Surrogate-model predictions

According to estimated HSE, the Zr–Ba complex (Zr_Hf–Ba_Hf) in o-HfO2 [Pca2_1] has a pair binding energy (Fermi level in the middle of the gap, isolated defects minus complex) of 0.04 eV.